Estimated by a model fitted to DFT

SiO2 (P3221), +3 state of the N_O-V_O pair, α-quartz by surrogate HSE06 → migration barrier 3.24 eV
alpha-Al2O3, one B atom in place of a host Al atom adjacent to Si on the O sublattice by surrogate HSE06 → binding energy (positive if they attract) (B_Al(0) + Si_O(-1) → B_Al–Si_O(-1)) 1.87 eV
monoclinic ZrO2, complex of beryllium replacing a zirconium atom and selenium in place of one oxygen atom by ML-HSE06 → binding energy (attraction positive) for Be_Zr(0) + Se_O(+2) → Be_Zr–Se_O(+2) 3.79 eV
tetragonal SrTiO3, nearest-neighbor pair of Si at a Ti site and Re at a Sr site by surrogate HSE06 → binding energy with the Fermi level at the conduction band's bottom -0.08 eV
4H-silicon carbide (P63mc), vanadium at an interstitial site paired with a boron-on-carbon substitution by estimated HSE06 (remark: shallow levels aren't counted) → transition level above valence band (+1/0) 2.11 eV
h-BN, H at an interstitial site paired with the Na-on-B substitution at nearest-neighbour distance by ML-estimated HSE06 → charge-conserving binding energy for Na_B(-1) + H_i(+1) → Na_B–H_i(0) 3.82 eV
monoclinic HfO2, P occupying one Hf site in the first coordination shell of Sc at a site normally held by Hf by estimated HSE06 → pair binding energy (P_Hf(+1) + Sc_Hf(+1) → P_Hf–Sc_Hf(+2)) 0.52 eV
diamond-cubic Ge (Fd-3m), Cl interstitial in the first coordination shell of an extra Na atom between lattice sites by ML-predicted HSE06 → pair binding energy at total charge 0 0.43 eV
ZnS (F-43m), +3 state of La interstitial, zinc-blende by surrogate r2SCAN → activation energy for migration 1.24 eV
crystalline InGaZnO4, with Ga and Zn ordered in rows, Ga-on-O substitution as a nearest neighbour of the Y_In substitutional defect by ML-HSE06 → binding energy for E_F pinned at the conduction band's bottom -0.01 eV
wurtzite BeO (P63mc), F on O's site next to In on Be's site by surrogate HSE06 → binding energy (positive if they attract) (Fermi level at the valence band's top) -0.79 eV
zinc-blende GaAs (F-43m), As on Ga's site next to P on Ga's site by estimated HSE06 → complex binding energy, As_Ga(0) + P_Ga(+1) → As_Ga–P_Ga(+1) 0.41 eV
silicon, B_Si-Li_Si complex by ML-estimated HSE06 → stabilization energy of the pair in B_Si(-1) + Li_Si(-1) → B_Si–Li_Si(-2) -0.12 eV
ZnTe (F-43m), migration of interstitial Pd, zinc-blende, charge 0 by ML-predicted r2SCAN → rate-limiting migration barrier 0.37 eV
bulk 2H-MoS2, Fe on the Mo sublattice and Ag substituting for Mo side by side by estimated HSE06 → binding energy, neutral complex from neutral partners 0.12 eV
hcp Co, vacancy-assisted Se on Co sites (with V_Co) by ML-estimated r2SCAN → energy barrier for diffusion (excluding formation) 0.85 eV